Surrogate-model predictions

Nb5N6(0001) grown on Zn(0001) by estimated r2SCAN+rVV10 => work of separation 2.02 J m-2
Pnma SrTa2O6(001) on Ama2 Sr2GeSe4(100) by estimated r2SCAN+rVV10 => work of separation 0.79 J m-2
Be(0001) on TiB(101) (FeB structure) by estimated r2SCAN+rVV10 (remark: this method has passed no lab check, and failed one on pairs that react) => work of separation 3.23 J m-2
Al2TiO5(010) grown on P2O5(100) by estimated r2SCAN+rVV10 => work of separation 0.22 J m-2
Pt(111) grown on Ti(0001) by estimated r2SCAN+rVV10 => work of separation 6.52 J m-2
Ti2O(10-10) grown on Ni3S2(10-11) by estimated r2SCAN+rVV10 => work of separation 4.03 J m-2
Fm-3m SrF2(110) on I-42d CaGeN2(110) by estimated r2SCAN+rVV10 => work of separation 0.71 J m-2
GaSe(0001) (P63/mmc) grown on SrGa2Te4(010) by estimated r2SCAN+rVV10 => work of separation 0.26 J m-2
Sb2Te2Se(0001) grown on CaAgP(10-10) by estimated r2SCAN+rVV10 => work of separation 0.78 J m-2
Y5Ge3(0001) grown on SiO2(101) (P41212) by estimated r2SCAN+rVV10 (remark: this method failed a lab check: work of separation) => work of separation 3.3 J m-2
VB2(10-11) grown on V2C(110) by estimated r2SCAN+rVV10 => work of separation 4.77 J m-2
bcc W(110) grown on SrPo(100) by estimated r2SCAN+rVV10 (remark: this method failed a lab check: work of separation) => work of separation 1.28 J m-2